Estimates, from a fitted model

Columns: ML-estimated incompressibility [GPa]; ML-estimated T_m [K]
Al(RuB)<sub>2</sub>: 218, 1900
HgBi<sub>2</sub>Se<sub>4</sub>: 43.3, 930
Mg0.2Co0.8O: 172, 1900
samarium digermanate: 139, 1800
PrKGa<sub>2</sub>O<sub>5</sub>: 104, 1700
CeAgAs<sub>4</sub>O<sub>12</sub>: 74, 1200
Zn<sub>3</sub>Al<sub>1.92</sub>Cr<sub>0.08</sub>Si<sub>6</sub>O<sub>18</sub>: 151, 1800
MnP2: 137, 1400
Ag2Se0.97S0.03: 66, 1100
cadmium zirconate: 159, 2100
Ce<sub>2</sub>Ga: 40.3, 1200
Al0.37Fe0.63O2H: 155, 1200
Gd<sub>2</sub>BaAl<sub>2</sub>O<sub>7</sub>: 155, 2100
YRe<sub>2</sub>SiC<sub>0.12</sub>N<sub>0.88</sub>: 214, 2200
YSBr: 24.6, 1500
Fe<sub>0.297</sub>Cr<sub>1.683</sub>Se<sub>3</sub>: 65, 1400
Cs2Tl2SeBr8: 12.4, 660
NaIn(TiO<sub>3</sub>)<sub>2</sub>: 145, 1700
Mn<sub>0.98</sub>O<sub>0.02</sub> (Fd-3m, #227): 132, 1500
SmCo0.82Ru0.18AsO0.85Cl0.15: 106, 1700
Tb<sub>3</sub>H<sub>2</sub>I<sub>2</sub>Br<sub>9</sub>: 15.8, 680
Rb<sub>3</sub>Sc<sub>3</sub>Li<sub>6</sub>TeO<sub>12</sub>: 79, 1500
Na(NiBi3)4: 56, 730
Yb<sub>2</sub>Os<sub>2</sub>O<sub>7</sub>: 208, 2000